According to ML-r²SCAN+rVV10, a (001)-oriented surface of Ba4Si3Br2 in P21/m has a workfunction of 2.15 eV.

According to ML-GGA-PBEsol, the (110) surface of MnFe4Si3 in P4/mmm has a workfunction of 4.97 eV.